Output of a DFT surrogate for known or invented materials (not first-principles results):

Within ML-r²SCAN+rVV10, InSiPS (Cmc21) is found to have an estimated direct-gap volume deformation potential a<sub>V</sub> of 3.30 eV.

Within ML-r2SCAN, B<sub>2</sub>GeNb<sub>4</sub>Sb (P-6m2) is found to have a ρλ of 18.1 ×10⁻¹⁶ Ω m².

ScAuMn<sub>2</sub> intermetallic (Cmcm) was studied in ML-r2SCAN, where its reflectance trough wavelength equals 473 nm.

Within ML-r²SCAN+rVV10, Ag<sub>2</sub>GeMgSe<sub>9</sub>Sn<sub>12</sub>Te<sub>7</sub> (P-1) (300 K) is found to have an anharmonic linewidth/frequency (heat-capacity-weighted, %) of 6.37.

BaVTeO6 (P-31c) was studied in ML-PBE0, where its ferromagnetic stabilization energy relative to the lowest competing magnetic order equals -1 meV per magnetic atom.

Within ML-r2SCAN, YZrGa intermetallic (I4/mmm) is found to have an absorptive part of the interband relative permittivity at 5 eV of 7.78.

lanthanum tin bismuth telluride (La<sub>8</sub>SnBi<sub>4</sub>Te<sub>3</sub>) (R-3m) was studied in ML-r²SCAN+rVV10, where its optical dielectric constant (imaginary part, 633 nm) equals 7.9.

Cu<sub>3</sub>F<sub>24</sub>K<sub>3</sub>Mn<sub>2</sub>Pb (P1) was studied in ML-r2SCAN, where its energy spacing of the two uppermost valence bands equals 0.145 eV.

Within ML-r2SCAN, La2Au4ZnGe3 (P-4m2) is found to have a density of states at the Fermi energy of 0.352 per eV per atom.

Ca<sub>2</sub>RhIn<sub>8</sub> intermetallic (P4/mmm) was studied in ML-r2SCAN, where its volume-normalised absorption cross-section of a small spherical particle in water over 700–1350 nm equals 2.82 μm²/μm³.

yttrium zinc gallium germanide (YZn<sub>2</sub>GaGe) (I-4m2) was studied in ML-r2SCAN, where its volume-normalised absorption cross-section of a small spherical particle in water over 400–700 nm equals 11.2 μm²/μm³.

As<sub>2</sub>Cd<sub>2</sub>SSeSr<sub>3</sub> (Pnnm) was studied in ML-r²SCAN+rVV10 shifted to the HSE06 gap, where its 589 nm absorption coefficient due to k-conserving transitions equals 4.1 per μm.